ML estimates for known or invented materials (not simulated directly):

ML-r2SCAN run on monoclinic Tl₃GdS₃ (space group P2₁/m) finished: highest LO phonon frequency at Γ = 267 cm^-1
ML-r2SCAN+U run on MgTiBe3B6O15 (space group R-3) finished: F_vib(298 K) = 107 meV atom⁻¹
ML-r2SCAN run on tetragonal Sr₂Ti₄Bi₃As (space group P4̄m2) finished: R at λ = 633 nm = 41.8 %
ML-r2SCAN run on trigonal BaCrSeO₆ (space group P312) finished: estimated minimum direct band gap = 0.74 eV
ML-r2SCAN run on rhombohedral Cd₃GaAgRu₃ (space group R3̄m) finished: ω_max = 253 cm^-1
ML-r2SCAN+U shifted to the HSE06 gap run on Sr2Ca2Mn3RuO12 (space group P-1) finished: optical birefringence (λ → ∞) = 0.206
ML-r2SCAN+rVV10 run on Fd-3m C(111) on Pmc21 AlGaN2(100) [wurtzite (11-20)] finished: interface dipole = 1.64 eV
ML-r2SCAN+U run on monoclinic Rb₃Co₂F₉ (space group C2/c) finished: F_vib(100 K) = 38.3 meV atom⁻¹